Output of a DFT surrogate for known or invented materials (not calculations)

1. amorphous B73Ni27 oxynitride with 26% N: ML-r2SCAN+rVV10 (remark: a learned potential made the glass) energy of formation from the elements -1.85 eV atom⁻¹
2. MgO-Ta2O5-Nb2O5 glass (molar ratio 94.2:3.7:2.1): ML-r2SCAN+rVV10 (remark: a learned potential made the glass) energy of formation from the elements -2.91 eV atom⁻¹
3. Al2O3–SiO2–Li2O glass (42.5 mol% Al2O3, 42.5 mol% SiO2, 15 mol% Li2O): ML-r2SCAN+rVV10 (remark: a learned potential made the glass) energy of formation from the elements -3.03 eV atom⁻¹
4. amorphous Mg46Si33La21 oxynitride with 26% N: ML-r2SCAN+rVV10 (remark: a learned potential made the glass) energy of formation from the elements -2.65 eV atom⁻¹
5. amorphous In56Mg26Ga13Si5 oxide: ML-r2SCAN+rVV10 (remark: a learned potential made the glass) energy of formation from the elements -2.12 eV atom⁻¹
6. Al2O3–HfO2–Nb2O5 glass (57.3 mol% Al2O3, 38.7 mol% HfO2, 4 mol% Nb2O5): ML-r2SCAN+rVV10 (remark: a learned potential made the glass) energy of formation from the elements -3.33 eV atom⁻¹
7. HfO2–TeO2–In2O3 glass (46.9 mol% HfO2, 41.3 mol% TeO2, 11.7 mol% In2O3): ML-r2SCAN+rVV10 (remark: a learned potential made the glass) energy of formation from the elements -2.42 eV atom⁻¹
8. TeO2–Nb2O5–PbO glass (65.9 mol% TeO2, 19.8 mol% Nb2O5, 14.4 mol% PbO): ML-r2SCAN+rVV10 (remark: a learned potential made the glass) energy of formation from the elements -1.79 eV atom⁻¹
9. Te46Se44Si10 glass: ML-r2SCAN+rVV10 (remark: a learned potential made the glass) energy of formation from the elements -0.02 eV atom⁻¹
10. amorphous Al49B29Ta22 oxide: ML-r2SCAN+rVV10 (remark: a learned potential made the glass) energy of formation from the elements -2.95 eV atom⁻¹
11. S48Ge31In16Se5 glass: ML-r2SCAN+rVV10 (remark: a learned potential made the glass) energy of formation from the elements -0.32 eV atom⁻¹
12. Hf0.64B0.36O0.39N0.95 glass: ML-r2SCAN+rVV10 (remark: a learned potential made the glass) energy of formation from the elements -2.00 eV atom⁻¹